Machine-learning estimates, not calculations

cubic cadmium(II) telluride (CdTe) [No. 216], diffusion of interstitial N, zinc-blende, singly positive by ML-estimated DFT (r2SCAN) => migration barrier 0.8 eV
cubic zirconium mononitride (ZrN) [No. 225], migration of the As<sub>Zr</sub>–Vac<sub>Zr</sub> pair, rock-salt by ML-estimated DFT (r2SCAN) => migration barrier 3.12 eV
AlAs [F-43m], Bi migration by the interstitial mechanism, zinc-blende, charge +1 by ML-predicted hybrid DFT (HSE06) => migration barrier 1.23 eV
GaP [F-43m], Mn migration by the vacancy mechanism, zinc-blende, on Ga's site, paired with a vacancy of Ga, charge -1 by ML-hybrid DFT (HSE06) => migration barrier 2.28 eV
TiO2 [P42/mnm], W migration by the interstitial mechanism, rutile, charge +4 by ML-estimated DFT (r2SCAN) => migration barrier 1.75 eV
hexagonal zinc(II) oxide (ZnO) [No. 186], migration of the Zr<sub>Zn</sub>–Vac<sub>Zn</sub> pair, wurtzite, net charge 0 by ML-hybrid DFT (HSE06) => migration barrier 1.52 eV
hexagonal gallium(III) nitride (GaN) [No. 186], migration of the Br<sub>N</sub>–Vac<sub>N</sub> pair, wurtzite, singly negative by ML-estimated DFT (r2SCAN) => migration barrier 4.27 eV
tetragonal stannic oxide (SnO<sub>2</sub>) [No. 136], diffusion of interstitial Mn, rutile, singly positive by surrogate hybrid DFT (HSE06) => migration barrier 0.46 eV
orthorhombic disilicon dinitride oxide (Si<sub>2</sub>N<sub>2</sub>O) [No. 36], diffusion of interstitial Sn, orthorhombic, net charge 0 by ML-estimated hybrid DFT (HSE06) => migration barrier 0.79 eV
Sc2O3 [Ia-3], Cu migration by the interstitial mechanism, bixbyite, charge +2 by ML-hybrid DFT (HSE06) => migration barrier 1.07 eV
trigonal lanthanum(III) oxide (La<sub>2</sub>O<sub>3</sub>) [No. 164], diffusion of interstitial Br, hexagonal, singly negative by ML-predicted DFT (r2SCAN) => migration barrier 1 eV
rhombohedral lithium metatantalate (LiTaO<sub>3</sub>) [No. 161], diffusion of interstitial La, rhombohedral, triply positive by ML-DFT (r2SCAN) => migration barrier 3.28 eV
trigonal silicon dioxide (SiO<sub>2</sub>) [No. 154], diffusion of interstitial Br, α-quartz, singly negative by ML-estimated hybrid DFT (HSE06) => migration barrier 0.21 eV
cubic yttrium aluminum garnet (Y<sub>3</sub>Al<sub>5</sub>O<sub>12</sub>) [No. 230], diffusion of interstitial In, garnet, singly positive by ML-predicted DFT (r2SCAN) => migration barrier 0.82 eV
cubic nickel disilicide (NiSi<sub>2</sub>) [No. 225], migration of the C<sub>Si</sub>–Vac<sub>Si</sub> pair, fluorite-type by ML-predicted DFT (r2SCAN) => migration barrier 1.62 eV
tetragonal zirconium orthosilicate (ZrSiO<sub>4</sub>) [No. 141], diffusion of interstitial Sb, zircon-type, net charge 0 by ML-DFT (r2SCAN) => migration barrier 0.41 eV
rhombohedral aluminium oxide (Al<sub>2</sub>O<sub>3</sub>) [No. 167], diffusion of interstitial Bi, corundum, singly positive by surrogate DFT (r2SCAN) => migration barrier 1.74 eV
cubic boron nitride (BN) [No. 216], diffusion of interstitial K, zinc-blende, singly positive by ML-hybrid DFT (HSE06) => migration barrier 1.81 eV
cubic titanium monocarbide (TiC) [No. 225], migration of the Mg<sub>C</sub>–Vac<sub>C</sub> pair, rock-salt by ML-DFT (r2SCAN) => migration barrier 4.95 eV
cubic elemental silicon (Si) [No. 227], diffusion of interstitial Sn, diamond-cubic, singly negative by estimated DFT (r2SCAN) => migration barrier 0.82 eV
cubic magnesia (MgO) [No. 225], migration of the Ni<sub>Mg</sub>–Vac<sub>Mg</sub> pair, rock-salt, singly negative by estimated hybrid DFT (HSE06) => migration barrier 2.09 eV
cubic copper (Cu) [No. 225], migration of the N<sub>Cu</sub>–Vac<sub>Cu</sub> pair, fcc by ML-predicted DFT (r2SCAN) => migration barrier 1.01 eV
hexagonal carborundum (SiC) [No. 186], diffusion of interstitial Fe, 4H, singly positive by estimated hybrid DFT (HSE06) => migration barrier 2.39 eV
cubic platinum (Pt) [No. 225], diffusion of interstitial F, fcc by estimated DFT (r2SCAN) => migration barrier 1.07 eV
hexagonal tungsten disulphide (WS<sub>2</sub>) [No. 194], diffusion of interstitial Ba, bulk 2H, doubly positive by ML-DFT (r2SCAN) => migration barrier 1.5 eV
hexagonal tungsten(IV) selenide (WSe<sub>2</sub>) [No. 194], diffusion of interstitial Br, bulk 2H, triply positive by ML-predicted DFT (r2SCAN) => migration barrier 1.6 eV
tetragonal germanium oxide (GeO<sub>2</sub>) [No. 136], diffusion of interstitial Y, rutile, triply positive by ML-DFT (r2SCAN) => migration barrier 1.03 eV
tetragonal zirconium oxide (ZrO<sub>2</sub>) [No. 137], diffusion of interstitial Mn, tetragonal, singly positive by ML-estimated DFT (r2SCAN) => migration barrier 1.53 eV
InP [F-43m], W migration by the vacancy mechanism, zinc-blende, on In's site, paired with a vacancy of In, charge 0 by estimated DFT (r2SCAN) => migration barrier 2.13 eV
cubic yttrium(III) oxide (Y<sub>2</sub>O<sub>3</sub>) [No. 206], migration of the S<sub>O</sub>–Vac<sub>O</sub> pair, bixbyite, doubly positive by ML-DFT (r2SCAN) => migration barrier 1.94 eV
tetragonal hafnium orthosilicate (HfSiO<sub>4</sub>) [No. 141], diffusion of interstitial Ta, zircon-type, net charge 0 by surrogate hybrid DFT (HSE06) => migration barrier 0.77 eV
cubic zinc telluride (ZnTe) [No. 216], diffusion of interstitial vanadium, zinc-blende, singly positive by ML-DFT (r2SCAN) => migration barrier 0.9 eV